Surrogate-model predictions

Task: estimate the estimated r2SCAN+rVV10 result for C2/m TaTe2(20-1) on Pm-3n Nb3Au(111).
Answer: work of separation 2.3 J/m2

Q: What does estimated r2SCAN+rVV10 give for fcc Ag(110)/trigonal BeF2(10-10) (remark: this method failed a lab check: work of separation)?
A: The work of separation is 0.5 J/m2.

Task: estimate the estimated r2SCAN+rVV10 result for orthorhombic NiGe(011)/rutile RuO2(101).
Answer: work of separation 1.5 J/m2

Q: What does estimated r2SCAN+rVV10 give for hexagonal Nb5N6(0001)/TiO2(101) [P42/mnm] (remark: this method failed a lab check: work of separation)?
A: The work of separation is 2.5 J/m2.

Task: estimate the estimated r2SCAN+rVV10 result for the Ce(001)/ζ-Fe2N-type V2C(110) interface (remark: this method has passed no lab check, and failed one on pairs that react).
Answer: work of separation 3.4 J/m2

Q: What does estimated r2SCAN+rVV10 give for tetragonal SrS2(112)/tetragonal ThOSe(001)?
A: The work of separation is 0.4 J/m2.

Task: estimate the estimated r2SCAN+rVV10 result for cubic ThN(100)/hexagonal Nb4AlC3(0001).
Answer: work of separation 2.4 J/m2

Q: What does estimated r2SCAN+rVV10 give for monoclinic Nb6C5(110)/orthorhombic PtO2(010) (remark: this method failed a lab check: work of separation)?
A: The work of separation is 4.3 J/m2.

Q: What does estimated r2SCAN+rVV10 give for P63/mmc Dy(10-10) on Fm-3m PtIn2(111)?
A: The work of separation is 2.4 J/m2.

Task: estimate the estimated r2SCAN+rVV10 result for hexagonal NbN(10-10)/orthorhombic Ag2SO4(001) (remark: this method failed a lab check: work of separation).
Answer: work of separation 1.1 J/m2

Q: What does estimated r2SCAN+rVV10 give for rhombohedral LaCuO2(01-12)/tetragonal K2MgH4(001)?
A: The work of separation is 0.6 J/m2.

Task: estimate the estimated r2SCAN+rVV10 result for monoclinic TaTe2(20-1)/tetragonal ZrO2(101) (remark: this method failed a lab check: work of separation).
Answer: work of separation 0.5 J/m2

Q: What does estimated r2SCAN+rVV10 give for P6/mmm YbSi2(11-20) on P21/m Ir4Si5(10-1)?
A: The work of separation is 2.4 J/m2.

Q: What does estimated r2SCAN+rVV10 give for fcc Pb(111)/hcp Tl(10-11)?
A: The work of separation is 1 J/m2.

Task: estimate the estimated r2SCAN+rVV10 result for orthorhombic Ba2ZnBi2(110)/trigonal CaZn2As2(0001).
Answer: work of separation 0.7 J/m2

Q: What does estimated r2SCAN+rVV10 give for I-42m NiSi3P4(100) on Pm-3m SrMnO3(100)?
A: The work of separation is 1.7 J/m2.